Estimated by a model fitted to DFT

compound & method & remark & result \\
\hline
F4̄3m GaAs(110) deposited on I4/mmm Bi₂O₂Se(112) & surrogate r2SCAN+rVV10 & - & separation work 0.61 J m-2 \\
interface between Sr(001) and TiAl-terminated Ti₃AlN(001) & surrogate r2SCAN+rVV10 & this method has passed no lab check, and failed one on pairs that react & ideal work of separation (W_sep) 1.2 J m-2 \\
Fm3̄m ScSe(100) deposited on R3̄m Sb₂Te₃(0001) & surrogate r2SCAN+rVV10 & this method failed a lab check: work of separation & separation work 0.6 J m-2 \\
Pm3̄m HoHg(100) deposited on P2₁/c La₂Si₂O₇(011) & surrogate r2SCAN+rVV10 & this method failed a lab check: work of separation & separation work 2.06 J m-2 \\
P6₃/mmc Sr(0001) deposited on Im3̄m Fe(110) & surrogate r2SCAN+rVV10 & - & separation work 2.25 J m-2 \\
P6₃/mmc Nb₂GaC(0001) deposited on R3̄ ZnSnF₆(011̄2) & surrogate r2SCAN+rVV10 & this method failed a lab check: work of separation & separation work 2.65 J m-2 \\
Pm3̄m RuAl(100) deposited on P6̄m2 WC(101̄1) & surrogate r2SCAN+rVV10 & - & separation work 5.84 J m-2 \\
Fm-3m Cu(110) on Pm-3m CsHgF3(100) & surrogate r2SCAN+rVV10 & this method failed a lab check: work of separation & separation work 1.91 J m-2 \\
interface between Be(0001) and TiO2-terminated BaTiO₃(001) & surrogate r2SCAN+rVV10 & this method failed a lab check: a work of adhesion's change between two substrates & ideal work of separation (W_sep) 1.31 J m-2 \\
Im3̄m Nb(111) deposited on P6₃/mmc YSF(0001) & surrogate r2SCAN+rVV10 & this method failed a lab check: work of separation & separation work 1.3 J m-2 \\
P6₃/mmc NiSb(101̄1) deposited on P6₃/mmc AuSn(0001) & surrogate r2SCAN+rVV10 & - & separation work 2.07 J m-2 \\
Fm3̄m Cu(111) deposited on I4̄2d ZnGeAs₂(110) & surrogate r2SCAN+rVV10 & this method failed a lab check: work of separation & separation work 1.77 J m-2 \\
Cmcm Fe₃Al₂Si₄(010) deposited on Fm3̄m Au(110) & surrogate r2SCAN+rVV10 & - & separation work 3.06 J m-2 \\
Pm3̄m Ca₃PN(110) deposited on F4̄3m BP(100) & surrogate r2SCAN+rVV10 & - & separation work 1.34 J m-2 \\
P6/mmm FeSn(0001) deposited on Fm3̄m PbTe(111) & surrogate r2SCAN+rVV10 & this method failed a lab check: work of separation & separation work 0.7 J m-2 \\
Fm3̄m CdO(100) deposited on Pm3̄m SrTiO₃(100) & surrogate r2SCAN+rVV10 & - & separation work 1.58 J m-2 \\
P4̄2₁c Pd₄Se(100) deposited on Pnma CaSnO₃(001) & surrogate r2SCAN+rVV10 & this method failed a lab check: work of separation & separation work 1.53 J m-2 \\
P-62m Pd2Si(0001) on Immm Nb3B4(001) & surrogate r2SCAN+rVV10 & - & separation work 3.97 J m-2 \\
P3̄m1 CaCd₂Sb₂(0001) deposited on P3̄m1 CaI₂(0001) & surrogate r2SCAN+rVV10 & - & separation work 0.24 J m-2 \\
P2₁3 PdGa(110) deposited on P6₃/mmc PtSb(101̄1) & surrogate r2SCAN+rVV10 & - & separation work 2.46 J m-2 \\
P2₁/m Ta₂Se₃(101̄) deposited on Pbca HfO₂(001) & surrogate r2SCAN+rVV10 & this method failed a lab check: work of separation & separation work 0.45 J m-2 \\
Pm3̄m Ca₃SnO(110) deposited on R3̄c AlF₃(101̄4) & surrogate r2SCAN+rVV10 & - & separation work 1.08 J m-2 \\
interface between Hf(0001) and GaN(112̄0) & surrogate r2SCAN+rVV10 & this method failed its lab check & ideal work of separation (W_sep) 3.27 J m-2 \\
P4/nmm InBi(001) deposited on Pm3̄m BaZrO₃(100) & surrogate r2SCAN+rVV10 & this method failed a lab check: work of separation & separation work 0.43 J m-2 \\
R3̄m KLaS₂(101̄4) deposited on Fd3̄m Si(100) & surrogate r2SCAN+rVV10 & - & separation work 0.82 J m-2 \\
Cd(0001) on TaC(110) (rock salt structure) & surrogate r2SCAN+rVV10 & this method has passed no lab check, and failed one on pairs that react & ideal work of separation (W_sep) 2.28 J m-2 \\
P4₂/mnm IrO₂(101) deposited on P6/mmm TaB₂(0001) & surrogate r2SCAN+rVV10 & - & separation work 5.62 J m-2 \\
Pm3̄m MgPd(111) deposited on Pm3̄n Mo₃Si(111) & surrogate r2SCAN+rVV10 & - & separation work 3.35 J m-2 \\
Pm3̄m VRh₃(110) deposited on P2₁/m ZrSe₃(001) & surrogate r2SCAN+rVV10 & this method failed a lab check: work of separation & separation work 2.22 J m-2 \\
Pm3̄m LaSn₃(100) deposited on P2/c MgWO₄(010) & surrogate r2SCAN+rVV10 & this method failed a lab check: work of separation & separation work 1.1 J m-2 \\
P6₃/mmc Pt₂B(101̄0) deposited on Pnma CaH₂(001) & surrogate r2SCAN+rVV10 & this method failed a lab check: work of separation & separation work 2.01 J m-2 \\
I4̄2d AgInS₂(110) deposited on P4̄m2 AlInP₂(112) [zincblende (110)] & surrogate r2SCAN+rVV10 & - & separation work 1.57 J m-2 \\